A fitted model's guesses for real and hypothetical materials.

ML-DFT (r2SCAN) gives Sr2Sc2O5 in P1 an electron effective mass of 0.99 electron masses.

ML-DFT (r2SCAN) predicts that Gd18Mo3O42Sr4Zr in P-1 has an electron effective mass of 11.9 electron masses.

ML-DFT (r2SCAN) predicts that C4N4Na2Pt in Imma has an electron effective mass of 0.72 electron masses.

ML-r²SCAN+rVV10 predicts that C11H20ZrPd in P-6 has an electron effective mass of 5.4 electron masses.

ML-r²SCAN+rVV10 gives Cl8Mg3Pb in R-3m an electron effective mass of 0.92 electron masses.

ML-r²SCAN+U predicts that B3BiMgNi2O9 in Pc has an electron effective mass of 4.3 electron masses.

ML-r²SCAN+U predicts that GaLa2NiO6 in C2/m has an electron effective mass of 1.44 electron masses.

ML-DFT (r2SCAN) predicts that EuTcH9 in P63/mmc has an electron effective mass of 1.06 electron masses.

ML-r²SCAN+rVV10 gives Nb2Se11Tl4 in P-1 an electron effective mass of 1.90 electron masses.

ML-r²SCAN+rVV10 gives H22Mg2N2O8Os20 in P-1 an electron effective mass of 1.85 electron masses.

ML-DFT (r2SCAN) gives PRbS4Sn in P2_1/c an electron effective mass of 0.93 electron masses.

ML-r²SCAN+rVV10 predicts that PbAu2Br8 in I422 has an electron effective mass of 0.95 electron masses.

ML-r²SCAN+rVV10 gives C8H6CdBrN3O3S in P21 an electron effective mass of 7.3 electron masses.

ML-r²SCAN+rVV10 gives C16H16Br2O4S2 in C2/c an electron effective mass of 4.5 electron masses.

ML-r²SCAN+U+rVV10 predicts that CrC4O4·4H2O in C2/c has an electron effective mass of 5.3 electron masses.

ML-r²SCAN+U predicts that O8P2SnW in C2/m has an electron effective mass of 11.5 electron masses.

ML-r²SCAN+rVV10 predicts that Cl4H22S34 in P-1 has an electron effective mass of 5.8 electron masses.

ML-r²SCAN+rVV10 predicts that Cs4Zn2Ag13As37 in Cm has an electron effective mass of 0.36 electron masses.

ML-HSE06 with spin-orbit coupling where it matters, over all directions gives GaN5Si3 in Pna2_1 an electron effective mass of 0.47 electron masses.

ML-DFT (r2SCAN) gives BaP2S8Ti in P-3m1 an electron effective mass of 0.85 electron masses.

ML-DFT (r2SCAN) predicts that Ca4CrO16Sb6 in I-4 has an electron effective mass of 2.66 electron masses.

ML-DFT (r2SCAN) gives AlCoCr4S8 in F-43m an electron effective mass of 1.66 electron masses.

ML-r²SCAN+U+rVV10 gives CsMn2Tl4CuSe5Cl6 in P-1 an electron effective mass of 1.87 electron masses.

ML-DFT (r2SCAN) gives K3LiO4Pt in C2/c an electron effective mass of 23.2 electron masses.

ML-DFT (r2SCAN) gives Li2EuGeS4 in I-42m an electron effective mass of 0.58 electron masses.

ML-DFT (r2SCAN) predicts that Er4Al3Ga3N10 in P2/m has an electron effective mass of 0.46 electron masses.

ML-r²SCAN+rVV10 gives SrGa2P2 in R-3m an electron effective mass of 0.31 electron masses.

ML-r²SCAN+rVV10 gives MgSb2Sr2 in Cmc2_1 an electron effective mass of 0.34 electron masses.

ML-DFT (r2SCAN) gives CaSe4Y2 in Cmcm an electron effective mass of 0.55 electron masses.

ML-r²SCAN+rVV10 gives C6H21Cl3N2 in R3 an electron effective mass of 0.96 electron masses.

ML-DFT (r2SCAN) predicts that BaH3NaPd in P6_3/mmc has an electron effective mass of 0.62 electron masses.

ML-DFT (r2SCAN) predicts that BeO16Sn4Sr7 in I2_12_12_1 has an electron effective mass of 0.41 electron masses.